Machine-learning estimates, not calculations

{"compound": "m-hafnia", "system": "iron-rhenium pair (Fe(Hf)–Re(Hf))", "method": "surrogate HSE06 hybrid DFT", "pair binding energy (n-type limit, EF = Ec, positive if bound) [eV]": -0.79}
{"compound": "4H-silicon carbide", "space_group": "P63mc, No. 186", "system": "nitrogen-hydrogen pair (N(Si)–H(i))", "method": "ML-estimated HSE06 hybrid DFT", "pair binding energy ((N(Si)-H(i))^-1 from N(Si)^0 + H(i)^-1, positive if bound) [eV]": 1.4}
{"compound": "theta-aluminum oxide", "system": "tin-copper pair (Sn(Al)–Cu(i))", "method": "surrogate HSE06 hybrid DFT", "pair binding energy ((Sn(Al)-Cu(i))^+2 from Sn(Al)^+1 + Cu(i)^+1, positive if bound) [eV]": -0.43}
{"compound": "beta-Ga2O3", "space_group": "C2/m", "system": "Li on Ga's site next to Sc on Ga's site", "method": "surrogate HSE06 hybrid DFT", "pair binding energy (neutral pair from neutral constituents, positive if bound) [eV]": 0.18}
{"compound": "zinc-blende GaAs", "space_group": "F-43m", "system": "Ga on As's site next to interstitial Co", "method": "ML-estimated HSE06 hybrid DFT", "pair binding energy ((Ga(As)-Co(i))^-1 from Ga(As)^-2 + Co(i)^+1, positive if bound) [eV]": 1.02}
{"compound": "wurtzite gallium(III) nitride", "system": "hafnium-phosphorus pair (Hf(Ga)–P(N))", "method": "surrogate HSE06 hybrid DFT", "pair binding energy ((Hf(Ga)-P(N))^+1 from Hf(Ga)^+1 + P(N)^0, positive if bound) [eV]": -0.22}
{"compound": "cubic indium(III) phosphide", "space_group": "F-43m, No. 216", "system": "zinc-copper pair (Zn(In)–Cu(i))", "method": "estimated HSE06 hybrid DFT", "pair binding energy (EF = Ev + Eg/2, positive if bound) [eV]": 0.52}
{"compound": "beta-silicon nitride", "space_group": "P63/m, No. 176", "system": "phosphorus-sulfur pair (P(Si)–S(N))", "method": "ML-HSE06 hybrid DFT", "pair binding energy ((P(Si)-S(N))^+2 from P(Si)^+1 + S(N)^+1, positive if bound) [eV]": -0.58}
{"compound": "bixbyite In2O3", "space_group": "Ia-3", "system": "B on In's site next to Nb on In's site", "method": "ML-predicted HSE06 hybrid DFT", "pair binding energy (neutral pair from neutral constituents, positive if bound) [eV]": 0.4}
{"compound": "tetragonal stannous oxide", "system": "tellurium-zinc pair (Te(O)–Zn(Sn))", "method": "surrogate HSE06 hybrid DFT", "pair binding energy ((Te(O)-Zn(Sn))^+1 from Te(O)^0 + Zn(Sn)^0 + h⁺, positive if bound) [eV]": 0.65}
{"compound": "wurtzite aluminum nitride", "system": "arsenic-hydrogen pair (As(N)–H(i))", "method": "ML-predicted HSE06 hybrid DFT", "pair binding energy ((As(N)-H(i))^+2 from As(N)^+1 + H(i)^+1, positive if bound) [eV]": -0.18}
{"compound": "diamond (carbon)", "system": "germanium-selenium pair (Ge(C)–Se(C))", "method": "ML-HSE06 hybrid DFT", "pair binding energy ((Ge(C)-Se(C))^0 from Ge(C)^0 + Se(C)^0, positive if bound) [eV]": -0.75}
{"compound": "diamond cubic silicon", "system": "complex of an interstitial carbon atom and an interstitial vanadium atom", "method": "ML-predicted HSE06 hybrid DFT", "pair binding energy ((C(i)-vanadium(i))^0 from C(i)^0 + vanadium(i)^0, positive if bound) [eV]": 2.29}
{"compound": "baddeleyite (zirconium dioxide)", "system": "carbon-copper pair (C(i)–Cu(i))", "method": "ML-predicted HSE06 hybrid DFT", "pair binding energy ((C(i)-Cu(i))^-1 from C(i)^-2 + Cu(i)^+1, positive if bound) [eV]": 1.38}
{"compound": "alpha-quartz silicon dioxide", "system": "fluorine-silicon pair (F(O)–Si(i))", "method": "surrogate HSE06 hybrid DFT", "pair binding energy ((F(O)-Si(i))^-2 from F(O)^-1 + Si(i)^-1, positive if bound) [eV]": 0.69}
{"compound": "2H-tungsten diselenide", "system": "nitrogen-manganese pair (N(Se)–Mn(i))", "method": "estimated HSE06 hybrid DFT", "pair binding energy (p-type limit, EF = Ev, positive if bound) [eV]": 1.29}